Formula  Symmetry  Functional  Remark  Highest zone-center phonon frequency [cm-1]
GaGeAsS  P3m1  ML-DFT (r2SCAN)  without LO-TO splitting  338
orthorhombic In<sub>2</sub>Te<sub>5</sub>  Cmcm  ML-r2SCAN+rVV10  without LO-TO splitting  195
triclinic Ba<sub>3</sub>(VSe<sub>4</sub>)(VO<sub>4</sub>)  P-1  ML-DFT (r2SCAN)  without LO-TO splitting  926
rhombohedral K<sub>8</sub>SnGe<sub>6</sub>O<sub>18</sub>  R-3m  ML-DFT (r2SCAN)  without LO-TO splitting  886